Within ML-r²SCAN, Ti3Ru2Ag in P4/mmm is found to have an estimated band gap of 0.0 eV. Within ML-r²SCAN, C7H6N2O3 in P21/c, #14 (at 300 K) is found to have an isotopically pure lattice thermal conductivity of 1.7 W/(m K). The (11-3) surface of Sc3O5 in P-1 was studied in ML-r²SCAN+rVV10, where its ionization energy equals 6.3 eV. CsBC2O6 in I-42d was studied in ML-r²SCANh (remark: without LO-TO splitting), where its top optical phonon equals 1655 cm-1. K4Ge3O9 in P212121, #19 was studied in ML-r²SCAN0, where its energy of formation equals -1.8 eV/atom. Within ML-HSE06 with spin–orbit coupling, Si0.78125Ge0.21875/Ge on Ge(110) (remark: this method failed a lab check) is found to have an electron barrier from the first layer into the second of 0.3 eV. Ba4Hg2As2Se3 in C2/m was studied in ML-GW (G0W0 from r²SCAN), where its estimated band gap equals 1.3 eV. Within ML-r²SCAN with HSE06's shift, amorphous Al0.63Zr0.37O0.74N0.63 (remark: a learned potential made the glass; this method failed a lab check) is found to have an estimated Tauc gap of 3.6 eV. LaxBi1−xLuO3 (x = 0.5)/SrZrO3 grown on BaTiO3(001) was studied in an ML model of a dielectric-dependent hybrid with spin–orbit coupling (remark: this method failed a lab check), where its electron barrier from the first layer into the second equals 0.6 eV. Within ML-r²SCAN, GdHfGa4BiO11 in R32 is found to have a bulk modulus of 172 GPa. CrMn3LiO8 in R3m, #160 was studied in ML-r²SCAN+U, where its mean electron mass equals 2.0 m_e. a (110)-oriented Ga4Zn7Y3 surface in C2/m, #12 was studied in ML-r²SCAN, where its surface energy equals 1.3 J/m2. amorphous (SiO2)0.652(Al2O3)0.105(SrO)0.166(TiO2)0.077 was studied in ML-r²SCAN (remark: a learned potential made the glass), where its estimated gap with tail states equals 3.5 eV. HfSc6Cu2Ge3 in I4/mmm was studied in ML-r²SCAN, where its mean linear thermal expansion at 300 K equals 12 ppm/K. Within ML-r²SCAN, a (001)-oriented CuCaF4 surface in I4/mcm, #140 is found to have a surface energy of 0.7 J/m2. A neutral oxygen-site vacancy in As24TaO47 in R-3, #148 (O-rich) was studied in ML-r²SCAN, where its defect formation energy equals 1.4 eV.